Within ML-DFT-HSE06, orthorhombic NpNb3B4S16 (C222) is found to have an estimated band gap Eg of 0.79 eV.
Within ML-DFT-HSE06, monoclinic Sr2NbV3BiRh3O18 (C2/m) is found to have an estimated band gap Eg of 2.73 eV.
Within ML-DFT-HSE06, monoclinic C8H14K2O12 (P21/c) is found to have an estimated band gap Eg of 6.43 eV.
CsPuTeS6 (Imma) was studied in ML-DFT-HSE06, where its estimated band gap Eg equals 1.22 eV.
Within ML-DFT-HSE06, LaTa3Lu3GeSe14 (P-6) is found to have an estimated band gap Eg of 0.00 eV.
Within ML-DFT-HSE06, tetragonal LiTi4O5 (I4/m) is found to have an estimated band gap Eg of 0.00 eV.
RbOsCl6 (P222) was studied in ML-DFT-HSE06, where its estimated band gap Eg equals 2.14 eV.
Cs2SbBr6 (Fm-3m) was studied in ML-DFT-HSE06, where its estimated band gap Eg equals 0.00 eV.
Within ML-DFT-HSE06, triclinic Ba3F10 (P1) is found to have an estimated band gap Eg of 3.07 eV.
orthorhombic DyICl2 (Cmcm) was studied in ML-DFT-HSE06 (remark: 4f levels left out), where its estimated band gap Eg equals 3.50 eV.
Within ML-DFT-HSE06, rhombohedral NaBiSiO5 (R3m) is found to have an estimated band gap Eg of 2.37 eV.
orthorhombic Mn2MgSiW3S (Cmmm) was studied in ML-DFT-HSE06, where its estimated band gap Eg equals 0.00 eV.
Within ML-DFT-HSE06, monoclinic Rb2CsTlCl4 (P2/m) is found to have an estimated band gap Eg of 5.05 eV.
Within ML-DFT-HSE06, monoclinic Ba3Mo2As4 (Cm) is found to have an estimated band gap Eg of 0.00 eV.
Within ML-G0W0 with spin-orbit coupling, tetragonal TlCd2GaSe4 (I-42m) is found to have an estimated band gap Eg of 1.96 eV.
Within ML-DFT-HSE06, tetragonal Sr3TiBO6 (I41/amd) is found to have an estimated band gap Eg of 2.12 eV.